# Approximate values from a learned model for possibly hypothetical materials (not calculations)

Calculations on the MoRh/HfSiO4 interface with ML-r²SCAN (remark: a learned potential made the glass; this method failed a lab check) yield an effective gate work function φm,eff of 4.48 eV.
With ML-r²SCAN, we obtain for the Ti3Pd/Al2O3 interface, with 2 O/nm² at the interface (remark: a learned potential made the glass; this method failed a lab check) an effective gate work function φm,eff of 3.79 eV.
With ML-r²SCAN, we obtain for La3Al on amorphous HfSiO4 (remark: a learned potential made the glass; this method failed a lab check) an effective gate work function φm,eff of 3.68 eV.
Calculations on crystalline TaYN2 on amorphous ZrO2 with ML-r²SCAN (remark: a learned potential made the glass; this method failed a lab check) yield an effective gate work function φm,eff of 3.59 eV.
Calculations on the FeRe/ZrO2 interface with ML-r²SCAN (remark: a learned potential made the glass; this method failed a lab check) yield an effective gate work function φm,eff of 4.33 eV.
Calculations on the largely disordered Sr/Al2O3 interface, with 2 O/nm² at the interface with ML-r²SCAN (remark: a learned potential made the glass; this method failed a lab check) yield an effective gate work function φm,eff of 3.12 eV.
With ML-r²SCAN, we obtain for the ReSb/ZrO2 interface (remark: a learned potential made the glass; this method failed a lab check) an effective gate work function φm,eff of 4.57 eV.
With ML-r²SCAN, we obtain for the crystalline RePd/HfO2 interface, with 4.5 O/nm² at the interface (remark: a learned potential made the glass; this method failed a lab check) an effective gate work function φm,eff of 5.18 eV.
With ML-r²SCAN, we obtain for crystalline ZrN on amorphous SiO2 (remark: a learned potential made the glass; this method failed a lab check) an effective gate work function φm,eff of 3.12 eV.
With ML-r²SCAN, we obtain for the W3Cu/ZrO2 interface, with 7 O/nm² at the interface (remark: a learned potential made the glass; this method failed a lab check) an effective gate work function φm,eff of 4.48 eV.
Calculations on the crystalline NbAl/HfO2 interface with ML-r²SCAN (remark: a learned potential made the glass; this method failed a lab check) yield an effective gate work function φm,eff of 3.76 eV.
Calculations on crystalline Co on amorphous HfO2 with 2 O/nm² between them with ML-r²SCAN (remark: a learned potential made the glass; this method failed a lab check) yield an effective gate work function φm,eff of 4.78 eV.
With ML-r²SCAN, we obtain for Bi3La on amorphous ZrO2 (remark: a learned potential made the glass; this method failed a lab check) an effective gate work function φm,eff of 3.76 eV.
With ML-r²SCAN, we obtain for the Nb3Y/SiO2 interface (remark: a learned potential made the glass; this method failed a lab check) an effective gate work function φm,eff of 3.32 eV.
Calculations on the MoSi/Al2O3 interface, with 4.5 O/nm² at the interface with ML-r²SCAN (remark: a learned potential made the glass; this method failed a lab check) yield an effective gate work function φm,eff of 4.77 eV.
With ML-r²SCAN, we obtain for the CaZr/HfO2 interface, with 7 O/nm² at the interface (remark: a learned potential made the glass; this method failed a lab check) an effective gate work function φm,eff of 3.29 eV.